Machine-learning estimates, not calculations

| Crystal | Theory | Remark | Work of separation [J m-2] |
|---|---|---|---|
| cubic V(110)/tetragonal AgGaS2(110) stack | ML-estimated r2SCAN+rVV10 | this method failed a lab check: work of separation | 3 |
| Fm-3m Ac(110) on Pnma YScO3(100) | ML-estimated r2SCAN+rVV10 | this method failed a lab check: work of separation | 1.3 |
| cubic V(110)/trigonal Sm2O2S(01-11) stack | ML-estimated r2SCAN+rVV10 | this method failed a lab check: work of separation | 2.3 |
| hexagonal WC(10-10)/cubic GaAs(110) stack | ML-estimated r2SCAN+rVV10 | this method failed a lab check: work of separation | 1.7 |
| hexagonal Ru(10-10)/hexagonal Sm(0001) stack | ML-estimated r2SCAN+rVV10 | - | 4.1 |
| cubic YbHg(100)/monoclinic CoGe(100) stack | ML-estimated r2SCAN+rVV10 | - | 2.9 |
| hexagonal Mg(10-10)/cubic CoSi2(110) stack | ML-estimated r2SCAN+rVV10 | - | 2.4 |
| rhombohedral PdCoO2(01-12)/cubic CsF(100) stack | ML-estimated r2SCAN+rVV10 | this method failed a lab check: work of separation | 0.5 |
| F-43m InP(111)B on P63mc CuI(10-10) | ML-estimated r2SCAN+rVV10 | - | 0.5 |
| Fm-3m Th(100) on P6222 NbSi2(0001) | ML-estimated r2SCAN+rVV10 | - | 3 |
| tetragonal Hf2Ge(101)/cubic Si(100) stack | ML-estimated r2SCAN+rVV10 | this method failed a lab check: work of separation | 3.1 |
| tetragonal MoSi2(101)/rhombohedral NiS(11-20) stack | ML-estimated r2SCAN+rVV10 | - | 2.3 |
| Zn(0001)/Li-terminated LiAlO2(101) | ML-estimated r2SCAN+rVV10 | this method failed a lab check: a work of adhesion's change between two substrates | 0.6 |
| hexagonal Cd(10-11)/cubic TbTe(100) stack | ML-estimated r2SCAN+rVV10 | - | 0.9 |
| hexagonal MoP(0001)/monoclinic NbAs2(20-1) stack | ML-estimated r2SCAN+rVV10 | - | 4.1 |
| tetragonal SrGa4(103)/tetragonal CuPN2(101) stack | ML-estimated r2SCAN+rVV10 | this method failed a lab check: work of separation | 2.2 |
| trigonal Ta2N(11-2-1)/hexagonal TaB2(0001) stack | ML-estimated r2SCAN+rVV10 | - | 5.1 |
| cubic Cu3NbS4(100)/orthorhombic CaTiO3(010) stack | ML-estimated r2SCAN+rVV10 | - | 1 |
| trigonal GaPO4(0001)/cubic Ge(100) stack | ML-estimated r2SCAN+rVV10 | - | 1.3 |
| C2/c Pd5B2(100) on Fm-3m Al(110) | ML-estimated r2SCAN+rVV10 | - | 3.9 |
| cubic CoSi(111)/tetragonal CoPt(101) stack | ML-estimated r2SCAN+rVV10 | - | 3.4 |
| Pna21 LiB3O5(100) on F-43m ZnS(110) | ML-estimated r2SCAN+rVV10 | - | 0.8 |
| monoclinic ZrTe3(001)/cubic CuI(100) stack | ML-estimated r2SCAN+rVV10 | this method failed a lab check: work of separation | 0.3 |
| orthorhombic Cu3Al(100)/cubic LuMg(111) stack | ML-estimated r2SCAN+rVV10 | - | 2.5 |